Estimated by a model fitted to DFT

| crystal | space group | case | method | complex binding energy (positive means attraction) for S_C[2+] + Sc_Si[1−] → (S_C-Sc_Si)[1+] [eV] |
|---|---|---|---|---|
| 3C-SiC | F-43m | S on C's site next to Sc on Si's site | ML-predicted HSE06 | 1.5 |